ML-r2SCAN+rVV10 with HSE06 band edges predicts that a Se self-interstitial (Se_i) in orthorhombic Bi2TeSe2 (No. 71) (remark: further charges may be stable) has a (0/-) charge transition level above the VBM of 0.7 eV. ML-r2SCAN with HSE06 band edges predicts that Ho on the Nb site (Ho_Nb) in monoclinic NbHo3O7 (No. 14) (remark: further charges may be stable; 4f levels left out) has a (0/-) charge transition level above the VBM of 0.8 eV. ML-r2SCAN with HSE06 band edges predicts that N on Te's site in Cu10Te4S13 (Cm) (remark: further charges may be stable) has a (0/-) charge transition level above the VBM of 0.2 eV. ML-r2SCAN with HSE06 band edges gives Si on P's site in GaP (F-43m) (remark: further charges may be stable) a (0/-) charge transition level above the VBM of 0.2 eV. ML-HSE06 predicts that a substitutional Mn impurity at the Sr site (Mn_Sr) in monoclinic Sr3B2S6 (No. 15) (remark: further charges may be stable) has a (0/-) charge transition level above the VBM of 2.5 eV. ML-r2SCAN+rVV10 with HSE06 band edges predicts that Al on Sn's site in Cu2CdSnTeSe3 (Cm) (remark: further charges may be stable) has a (0/-) charge transition level above the VBM of 0.0 eV. ML-r2SCAN with HSE06 band edges predicts that a substitutional Ni impurity at the S site (Ni_S) in monoclinic Zn3SeS2 (No. 9) (remark: further charges may be stable) has a (0/-) charge transition level above the VBM of 2.0 eV. ML-r2SCAN with HSE06 band edges predicts that Y on the Hf site (Y_Hf) in rhombohedral HfY2CaO6 (No. 146) (remark: further charges may be stable) has a (0/-) charge transition level above the VBM of 1.1 eV. ML-r2SCAN with HSE06 band edges gives a substitutional F impurity at the Se site (F_Se) in monoclinic SnCdCu2Se2S2 (No. 5) (remark: further charges may be stable) a (0/-) charge transition level above the VBM of 0.7 eV. ML-DD-RSH-CAM gives a H interstitial defect (H_i) in monoclinic TiBa2S4 (No. 11) (remark: further charges may be stable) a (0/-) charge transition level above the VBM of 2.7 eV. ML-HSE06 predicts that a B-site vacancy (V_B) in tetragonal LiGeBO4 (No. 82) (remark: further charges may be stable) has a (0/-) charge transition level above the VBM of 2.9 eV. ML-r2SCAN with HSE06 band edges predicts that an As self-interstitial (As_i) in tetragonal lanthanum orthoarsenate (No. 141) (remark: further charges may be stable) has a (0/-) charge transition level above the VBM of 4.2 eV. ML-HSE06 predicts that Sr on the Y site (Sr_Y) in monoclinic Y2Sr2O5 (No. 12) (remark: further charges may be stable) has a (0/-) charge transition level above the VBM of 0.8 eV. ML-r2SCAN+rVV10 with HSE06 band edges predicts that N on S's site in Pd3P2S8 (P-3m1) (remark: further charges may be stable) has a (0/-) charge transition level above the VBM of 1.2 eV. ML-r2SCAN+rVV10 with HSE06 band edges gives a substitutional N impurity at the O site (N_O) in monoclinic C9H7FO4Y (No. 15) (remark: further charges may be stable) a (0/-) charge transition level above the VBM of 2.5 eV. ML-r2SCAN with HSE06 band edges predicts that a substitutional Se impurity at the F site (Se_F) in Ruddlesden-Popper Zn2K3F7 (remark: further charges may be stable) has a (0/-) charge transition level above the VBM of 3.4 eV. ML-HSE06 gives N on Sn's site in Ag2SnGeS4 (Pmn21) (remark: further charges may be stable) a (0/-) charge transition level above the VBM of 0.7 eV. ML-HSE06 predicts that a F-site vacancy (V_F) in rhombohedral PrOF (remark: further charges may be stable; 4f levels left out) has a (0/-) charge transition level above the VBM of 5.4 eV. ML-HSE06 gives interstitial Be in Mg2BeO3 (Pm) (remark: further charges may be stable) a (0/-) charge transition level above the VBM of 5.8 eV. ML-DD-RSH-CAM predicts that a substitutional C impurity at the O site (C_O) in trigonal AlGaAg2O4 (No. 164) (remark: further charges may be stable) has a (0/-) charge transition level above the VBM of 2.5 eV. ML-HSE06 gives a substitutional F impurity at the S site (F_S) in orthorhombic hafnium trisulphide (No. 63) (remark: further charges may be stable) a (0/-) charge transition level above the VBM of 1.5 eV. ML-DD-RSH-CAM gives a N-site vacancy (V_N) in monoclinic MgYLiB2N4 (No. 10) (remark: further charges may be stable) a (0/-) charge transition level above the VBM of 4.6 eV. ML-DD-RSH-CAM predicts that a substitutional Li impurity at the Cd site (Li_Cd) in orthorhombic Zn4CdSe4S (No. 44) (remark: further charges may be stable) has a (0/-) charge transition level above the VBM of 0.3 eV. ML-r2SCAN with HSE06 band edges gives C on N's site in Sr2BN2F (Pnma) (remark: further charges may be stable) a (0/-) charge transition level above the VBM of 1.6 eV.